Surrogate-model predictions for possibly hypothetical materials.

[ML-r²SCAN] Ba1 F7 Ta1 (P-1), for T = 300 K: lattice thermal conductivity = 0.80 W/(m K)